Neural-network predictions for real and hypothetical materials (not simulated directly)

[ML-r²SCAN] B2H3As3O9 (P63/m): hole effective mass = 5 m₀
[ML-r²SCAN+rVV10] TlHfKI5Br (Cm): hole effective mass = 1.2 m₀
[ML-r²SCAN+U] MnCrF6 (R-3): hole effective mass = 5 m₀
[ML-r²SCAN+rVV10] Ca4Li4Sb3As (P-62m): hole effective mass = 0.3 m₀
[ML-r²SCAN+rVV10] Si2H5N3S2 (P21): hole effective mass = 4 m₀
[ML-r²SCAN+rVV10, averaged at 300 K] In5As11O24 (C2): direction-averaged hole mass = 7 m₀
[ML-HSE06 with spin-orbit coupling where it matters, averaged at 300 K] In2ZnP2Se (P3m1): avg. mh* at the HSE06 level = 0.5 m₀
[ML-r²SCAN+rVV10] GaNaTe2 (I4/mcm): hole effective mass = 0.6 m₀